crystal; space group; theory; result
monoclinic Ba6Pd5O15; C2, no. 5; ML-r²SCAN; valence-band hole effective mass 13.8 m0
triclinic Sb3H10Cl5Cd2N; P-1, no. 2; ML-r2SCAN+rVV10; valence-band hole effective mass 2.90 m0
monoclinic Sr4O3F2; C2/m, no. 12; ML-r²SCAN; valence-band hole effective mass 4.5 m0
monoclinic AsSe2; P2_1, no. 4; ML-r2SCAN+rVV10; valence-band hole effective mass 0.94 m0
orthorhombic RbLuCoO3; Ima2, no. 46; ML-r2SCAN+U; valence-band hole effective mass 3.4 m0
orthorhombic molybdenum oxytrifluoride; C222, no. 21; ML-r2SCAN+U; valence-band hole effective mass 5.4 m0
SbF4Br; P21/c; ML-r2SCAN+rVV10; valence-band hole effective mass 11.0 m0
triclinic sodium lanthanum oxide; P1, no. 1; ML-r²SCAN; valence-band hole effective mass 4.2 m0
BaBS3; P1; ML-r²SCAN; valence-band hole effective mass 1.92 m0
trigonal Mg9V2O12; P-3c1, no. 165; ML-r2SCAN+U; valence-band hole effective mass 14.1 m0
triclinic B10H9IN4OS; P-1, no. 2; ML-r2SCAN+rVV10; valence-band hole effective mass 6.0 m0
triclinic Si7H11NO5; P-1, no. 2; ML-r2SCAN+rVV10; valence-band hole effective mass 4.3 m0
cubic Na6Li18Ca3Ho2Cl36; Fm-3m, no. 225; ML-r2SCAN+rVV10; valence-band hole effective mass 2.98 m0
monoclinic SrPH; P2_1/m, no. 11; ML-r²SCAN; valence-band hole effective mass 0.53 m0
monoclinic Sn(BF4)F; Cc, no. 9; ML-r2SCAN+rVV10; valence-band hole effective mass 3.13 m0
triclinic SrSbF7; P-1, no. 2; ML-r²SCAN; valence-band hole effective mass 9.2 m0
cubic Mg6GeSe8; Fm-3m, no. 225; ML-r2SCAN+rVV10; valence-band hole effective mass 0.96 m0
monoclinic V2H26C20N11Cl; Cc, no. 9; ML-r2SCAN+rVV10; valence-band hole effective mass 21.4 m0
LiPr2(CN2)2F3; C2/c; ML-r2SCAN+rVV10; valence-band hole effective mass 2.36 m0
orthorhombic Fr4Au2BiP; Amm2, no. 38; ML-r2SCAN+rVV10; valence-band hole effective mass 1.41 m0
monoclinic C13H18BF4NO2; P2_1, no. 4; ML-r2SCAN+rVV10; valence-band hole effective mass 10.6 m0
tetragonal CuAl3P2Se2; P-4m2, no. 115; ML-r2SCAN, without spin-orbit coupling, averaged at 300 K, over all directions; average hole effective mass 1.01 m0
tetragonal Ag2GaBSe4; I-4, no. 82; ML-r2SCAN, averaged at 300 K, over all directions; average hole effective mass 0.81 m0
trigonal TlGaSiO4; P31c, no. 159; ML-r²SCAN; valence-band hole effective mass 2.95 m0